Estimates, from a fitted model

# ML-estimated volume modulus [gigapascals]
Ir₀.₅₉Fe₀.₄₁ 268
Ta0.3BW0.7 342
Ca2 O9 V3 74
C1 Cr2 In1 165
Cr2 O4 Pd1 172
Dy₂Zn₀.₉Ni₀.₁O₄ 142
Y0.8Sm1.2O3 145
La₃Fe₀.₉₉Pd₀.₀₁O₆ 124
Ge1 Sb2 Zn1 57
cubic Ag1 F3 Pd1 (Pm3̄m, cubic) 75
CoBiIrO6 143
Zn2Cr2S5 76
C2 Ce3 Si1 77
Mg3 O12 Ti4 Zn1 164
orthorhombic O2 Sm1 Sn2 Y1 (Pmn2₁, orthorhombic) 72
Al1 Nb2 Sn1 138